A fitted model's guesses for real and hypothetical materials (not calculations).

With ML-r2SCAN+rVV10, we obtain for Sr2SF2 (R-3m) an energy separation to the next conduction band of 1.8 eV.
With ML-DFT (r2SCAN), we obtain for Rb2Pa2O5F2 (C2) an energy separation to the next conduction band of 0.1 eV.
Calculations on C10H12BrTaO3S (P21) with ML-r2SCAN+rVV10 yield an energy separation to the next conduction band of 0.0 eV.
With ML-r2SCAN+rVV10, we obtain for Cs3Ge2SnCl9 (P-3m1) an energy separation to the next conduction band of 0.0 eV.
With ML-r2SCAN+rVV10, we obtain for C13H22O5 (P-1) an energy separation to the next conduction band of 0.1 eV.
With ML-DFT (r2SCAN), we obtain for LiPaV2O8 (P-3m1) an energy separation to the next conduction band of 0.1 eV.
With ML-r2SCAN+rVV10, we obtain for Ge5H11NO2Se (C2/c) an energy separation to the next conduction band of 0.2 eV.
With ML-DFT (r2SCAN), we obtain for TmCuW2O8 (P2/c) an energy separation to the next conduction band of 0.1 eV.